{"formula": "Dy₃NiInS₇ (dysprosium nickel indium sulfide)", "sg": "P6₃, no. 173", "xc": "ML-r2SCAN shifted to the HSE06 gap", "remark": "4f levels left out", "predicted energy difference ΔE (absorption onset minus band gap) [eV]": 0.118}
{"formula": "Pd₈Au₂Ge (palladium gold germanide)", "sg": "C2/m, no. 12", "xc": "ML-r2SCAN", "ρλ product along the best axis [×10⁻¹⁶ Ω m²]": 12.7}
{"formula": "intermetallic SrAgCu₂Pt", "sg": "Imm2, no. 44", "xc": "ML-r2SCAN", "Debye temp. [K]": 223}
{"formula": "S₅Te₄", "sg": "P2₁, no. 4", "xc": "ML-r2SCAN + SOC", "spin-splitting energy ΔE (VB) [meV]": 35.25}
{"formula": "U₂Fe₂Cl (uranium iron chloride)", "sg": "P6₃/mmc, no. 194", "xc": "ML-r2SCAN", "electronic density of states at the Fermi level N(E_F) [per eV per atom]": 0.87}
{"formula": "Y₆U₅Se (yttrium uranium selenide)", "sg": "P3₁12, no. 151", "xc": "ML-r2SCAN", "ρ [g/cm^3]": 8.51}
{"formula": "interface of indium arsenide with cadmium sulfide, pseudomorphic on InAs(110)", "xc": "ML-HSE06 + SOC", "predicted bandgap of InAs [eV]": 0.296}
{"formula": "Ca5In2Bi", "sg": "I4/mcm", "xc": "ML-r2SCAN", "predicted energy gap including spin-orbit interaction [eV]": 0.00}
{"formula": "HgRe₂O₈ (mercury rhenium oxide)", "sg": "P31m, no. 157", "xc": "ML-r2SCAN", "vibrational free energy at 100 K [meV/atom]": 64.3}
{"formula": "intermetallic Ni₅Ga₆", "sg": "Immm, no. 71", "xc": "ML-r2SCAN", "highest spin moment in any atom-centred sphere [μB]": 0.27}
{"formula": "Mg₅AuAs (magnesium gold arsenide)", "sg": "P4/mmm, no. 123", "xc": "ML-r2SCAN", "C11 [GPa]": 107}
{"formula": "Pt₃Sn (111)/calcium titanate (100) (orthorhombic perovskite type) stack", "xc": "ML-r2SCAN+rVV10", "interface spacing [Å]": 2.16}
{"formula": "Ca₂Al₂O₅ (calcium aluminum oxide)", "sg": "Immm, no. 71", "xc": "ML-r2SCAN+rVV10 and r2SCAN", "ΣI_IR [km/mol]": 6721}
{"formula": "CSe₅", "sg": "C2, no. 5", "xc": "ML-r2SCAN+rVV10 and r2SCAN", "Fröhlich polaron constant α of conduction electrons": 0.231}
{"formula": "intermetallic RuPdCo(100)", "sg": "P4/nmm, no. 129", "xc": "ML-r2SCAN", "mean in-plane tensile surface stress [N/m]": 1.82}
{"formula": "intermetallic LaYNi₆", "sg": "Cm, no. 8", "xc": "ML-r2SCAN", "μ_0M [T]": 0.103}